According to ML-r2SCAN+U+rVV10, monoclinic Sr3CuTa2O9(010) surface (P2/c, No. 13) has an E_vac − E_VBM of 5.87 eV.
At the ML-DFT (r2SCAN) level, hexagonal Tl4Te5S2Br3 (P-6m2, No. 187) shows an electron-phonon resistivity at 300 K of 105 μΩ-cm.
According to ML-r2SCAN with HSE06's shift, non-crystalline Ge–Si–S (61 at.% Ge, 9 at.% Si and 30 at.% S) (remark: a learned potential made the glass; this method failed a lab check) has an estimated Tauc optical gap of 0.67 eV.
At the ML-r2SCAN+rVV10 level, orthorhombic BaSb2O6(010) surface (Pbcn, No. 60) shows an E_vac − E_VBM of 6.49 eV.